According to ML-r2SCAN with HSE06's shift, amorphous La67P17Ba8Na8 oxide (remark: a learned potential made the glass; this method failed a lab check) has an estimated Tauc optical gap of 5.15 eV.
According to ML-DFT-r2SCAN, cubic ThSr6O8 (Fm-3m) has an electronic contribution to the dielectric constant from r2SCAN of 3.36.
According to ML-DFT-HSE06, trigonal InScY3Se11 (P-31c) has an estimated energy gap of 0.00 eV.
At the ML-r2SCAN+rVV10 with HSE06 band edges level, a FeGa3(001) (P4_2/mnm)/MoTe2(0001) (P6_3/mmc) junction, coincidence cell 2 shows a valence-band edge of FeGa3 above that of MoTe2 of 0.36 eV.
According to an ML model of the study of adsorption in HSE06+D4 (starting from r2SCAN's structures), orthorhombic Ga2Hg5N4 (100) (Cmce) has a CH3 adsorption energy (HSE06+D4) of 0.65 eV.
According to ML-DFT-r2SCAN, orthorhombic TiZrCuO5 (P2_12_12_1) has an electronic contribution to the dielectric constant from r2SCAN of 5.58.
At the ML-DFT-HSE06 level, trigonal GaAl2Ba3B3S12 (0001) (P-3) (from the bulk band edges) shows a valence band maximum below the vacuum level of 6.08 eV.
At the ML-DFT-r2SCAN level, monoclinic Ti4SrNa2CN8 (C2/c) shows an effective hole mass of 1.45 m_e.
According to ML-r2SCAN+U and HSE06, CuCeO3 (P-1) has an ion-clamped dielectric constant of 5.57.
According to ML-r2SCAN+rVV10 with HSE06 band edges, monolayer GeSe on Co(10-10) (remark: this method failed a lab check) has an n-type SBH of 0.82 eV.
According to ML-r2SCAN+rVV10, ML WS2 on a Mg(10-10) electrode has an energy per unit area to separate the interface into unrelaxed slabs of 0.50 J/m².
According to ML-r2SCAN+rVV10, orthorhombic NpCuCsSe3 (221) (Cmcm) (from the bulk band edges) has a valence band maximum below the vacuum level of 4.48 eV.
According to ML-r2SCAN+U+rVV10, orthorhombic SnRu(SRu4)·5H2O (Pmn2_1) has an E_form of -0.63 eV/atom.
At the ML-DFT-r2SCAN level, orthorhombic RuCaP (001) (Immm) shows a workfunction of 1.96 eV.
According to ML-r2SCAN+rVV10 with HSE06 band edges, a CaZrO3(010) (Pnma)/YCuO2(10-10) (P6_3/mmc) junction has a valence-band edge of CaZrO3 above that of YCuO2 of -1.64 eV.
According to ML-r2SCAN+rVV10, amorphous Bi30Ag17Ge19S34 (remark: a learned potential made the glass) has an elastic modulus of 34.8 GPa.